Machine-learning estimates, not calculations

Calculations on Au(001) on AlF3(10−10) (rhombohedral trifluoride structure) with estimated r2SCAN+rVV10 (remark: this method failed a lab check: a work of adhesion's change between two substrates) yield a separation work of 0.24 J m⁻². With estimated r2SCAN+rVV10, we obtain for tetragonal MoO2(100) on top of tetragonal SnO2(101) (remark: this method failed a lab check: work of separation) an ideal work of separation (W_sep) of 1.48 J m⁻².